Formula, Theory, Remark, Unrelaxed work of adhesion [J m⁻²]
crystalline Mo3W/a-HfO2 interface, ML-r²SCAN, a learned potential made the glass, 2.6
MoZr/a-SiO2 interface, ML-r²SCAN, a learned potential made the glass, 2.6
"crystalline MoZrC2/a-HfO2 interface, with 2 O/nm² at the interface", ML-r²SCAN, a learned potential made the glass, 3.4
"MoSn/a-Al2O3 interface, with 2 O/nm² at the interface", ML-r²SCAN, a learned potential made the glass, 1.1